amorphous Ta59Si41 oxide / ML-r²SCAN with HSE06's shift (remark: a learned potential made the glass; this method failed a lab check) / estimated Tauc optical gap 4.99 eV
Mg₂ZnMnO₄ (I4̄2m, no. 121) / ML-DD-r²SCANH with spin-orbit coupling / estimated band-gap energy 3.97 eV
BeSiN₂(010) grown on rhombohedral MoS₂(0001) / ML-r²SCAN+rVV10 with HSE06 band edges / valence-band offset (BeSiN₂ minus MoS₂) -1.76 eV
interface of In₀.₂₅Al₀.₁₂₅Ga₀.₆₂₅As₀.₈₁₂₅P₀.₁₈₇₅ with AlAsP (P fraction 0.125) on GaAs(001) / ML-HSE06 + spin-orbit coupling (remark: this method failed a lab check) / valence-band offset (In₀.₂₅Al₀.₁₂₅Ga₀.₆₂₅As₀.₈₁₂₅P₀.₁₈₇₅ minus AlAs₀.₈₇₅P₀.₁₂₅) 0.55 eV
BaFeSbO₆ (P3̄1c, no. 163), chlorine-for-oxygen substitution / ML-HSE06 (remark: further charges may be stable) / (0/-1) thermodynamic transition level above the valence band edge 2.52 eV
Cu3TaTeS3 (R3m) / ML-r2SCAN / effective mass of electrons 1.18 m₀
Cs₁₀Th₂Bi₂O₉F₈ (C2/m, no. 12) / ML-r²SCAN+rVV10 / effective mass of electrons 1.07 m₀
YNiIn (Pnma) / ML-PBEsol / electrical resistivity at 300 K 44.5 μΩ cm
CsAuSe3 (C2/c) / ML-r2SCAN / effective mass of electrons 0.55 m₀
Ti2TcO6 (C2) / ML-r²SCANh (remark: without LO-TO splitting) / ω_max(Γ) 792 cm⁻¹
La18Hg3Ge6Te28S14 (Imma), (101) surface / ML-r²SCAN+rVV10 / surface energy γ 0.56 J/m²
Sb₂S₃(100)/BaCu₂S₂(001) / ML-r²SCAN+rVV10 (remark: this method failed a lab check) / ideal work of separation (W_sep) 0.72 J/m²
CaLa3ZrH3N6 (P21/c) / ML-r2SCAN / static k value 37.7
Ti₉Zn₇Pd₃Pt₂ (P1̄, no. 2) / ML-r2SCAN / plasma energy 1.97 eV
Pd(111) on HfO2(110) (polar orthorhombic hafnia structure) / ML-r²SCAN+rVV10 with HSE06 band edges / ΦBn 3.47 eV
Y₄CoAl₃W₄O₂₄ (P1, no. 1) / ML-r²SCAN+rVV10 / formation energy -3.00 eV atom⁻¹